{"compound": "monoclinic Eu₂WMoO₆", "space_group": "P2₁/c, #14", "method": "ML-r2SCAN+U", "estimated band-gap deformation potential dE_g/d ln V [eV]": 0.37}
{"compound": "monoclinic Mg₂SO₄(SeO₃)", "space_group": "P2₁, #4", "method": "ML-DFT (r2SCAN)", "estimated band-gap deformation potential dE_g/d ln V [eV]": -1.45}
{"compound": "triclinic C₁₂H₁₀BrPO", "space_group": "P1̄, #2", "method": "ML-r2SCAN+rVV10", "estimated band-gap deformation potential dE_g/d ln V [eV]": 1.21}
{"compound": "orthorhombic YI₃", "space_group": "Cmcm, #63", "method": "ML-r2SCAN+rVV10", "estimated band-gap deformation potential dE_g/d ln V [eV]": 3.78}
{"compound": "monoclinic ScCuMgO₃", "space_group": "Cc, #9", "method": "ML-r2SCAN+rVV10", "estimated band-gap deformation potential dE_g/d ln V [eV]": -1.65}
{"compound": "monoclinic InB₇N₈", "space_group": "Cm, #8", "method": "ML-DFT (r2SCAN)", "estimated band-gap deformation potential dE_g/d ln V [eV]": -2.73}
{"compound": "stannite Cu₂CdGeS₄", "method": "ML-r2SCAN+rVV10", "estimated band-gap deformation potential dE_g/d ln V [eV]": -3.85}
{"compound": "trigonal As₄GeSe₇", "space_group": "P3̄m1, #164", "method": "ML-r2SCAN+rVV10", "estimated band-gap deformation potential dE_g/d ln V [eV]": 3.12}
{"compound": "orthorhombic Ti₈SnGe₇Te₂₄", "space_group": "Cmc2₁, #36", "method": "ML-r2SCAN+rVV10", "estimated band-gap deformation potential dE_g/d ln V [eV]": 1.14}
{"compound": "Ce2BiFeO7", "space_group": "Imma", "method": "ML-r2SCAN+U", "estimated band-gap deformation potential dE_g/d ln V [eV]": 0.64}
{"compound": "monoclinic AgZnYS₃", "space_group": "Cm, #8", "method": "ML-DFT (r2SCAN)", "estimated band-gap deformation potential dE_g/d ln V [eV]": 1.48}
{"compound": "rhombohedral CuSO₂", "space_group": "R3m, #160", "method": "ML-DFT (r2SCAN)", "estimated band-gap deformation potential dE_g/d ln V [eV]": 0.36}
{"compound": "monoclinic AgNaTeO₆", "space_group": "C2/c, #15", "method": "ML-DFT (r2SCAN)", "estimated band-gap deformation potential dE_g/d ln V [eV]": 0.04}
{"compound": "monoclinic C₁₄H₁₂N₄PbO₂", "space_group": "Pc, #7", "method": "ML-r2SCAN+rVV10", "estimated band-gap deformation potential dE_g/d ln V [eV]": 1.73}
{"compound": "RbCO", "space_group": "I4/mmm", "method": "ML-DFT (r2SCAN)", "estimated band-gap deformation potential dE_g/d ln V [eV]": -4.51}
{"compound": "CdMgTeO", "space_group": "Cc", "method": "ML-r2SCAN+rVV10", "estimated band-gap deformation potential dE_g/d ln V [eV]": -2.91}
{"compound": "triclinic Ba₂Mn₃Se₈", "space_group": "P1̄, #2", "method": "ML-r2SCAN+U", "estimated band-gap deformation potential dE_g/d ln V [eV]": 0.79}
{"compound": "triclinic CuSiO₃", "space_group": "P1̄, #2", "method": "ML-DFT (r2SCAN)", "estimated band-gap deformation potential dE_g/d ln V [eV]": 0.15}
{"compound": "triclinic Sr₅Be₂Zn₁₀Br₆O₁₄", "space_group": "P1̄, #2", "method": "ML-DFT (r2SCAN)", "estimated band-gap deformation potential dE_g/d ln V [eV]": -2.17}
{"compound": "Cu2HfO3", "space_group": "P4/nmm", "method": "ML-r2SCAN+U", "estimated band-gap deformation potential dE_g/d ln V [eV]": -1.68}
{"compound": "monoclinic Sc₆Al₃InGa₂O₁₈", "space_group": "Pm, #6", "method": "ML-DFT (r2SCAN)", "estimated band-gap deformation potential dE_g/d ln V [eV]": -4.59}
{"compound": "monoclinic Tb₂Cu(SeO₄)₂(OH)₄", "space_group": "P2₁/c, #14", "method": "ML-DFT (r2SCAN)", "remark": "4f levels left out", "estimated band-gap deformation potential dE_g/d ln V [eV]": 0.22}
{"compound": "orthorhombic BaZn₂(BO₃)₂", "space_group": "Pccn, #56", "method": "ML-DFT (r2SCAN)", "estimated band-gap deformation potential dE_g/d ln V [eV]": -2.80}
{"compound": "monoclinic KAl₂NbO₆", "space_group": "C2/m, #12", "method": "ML-DFT (r2SCAN)", "estimated band-gap deformation potential dE_g/d ln V [eV]": -1.87}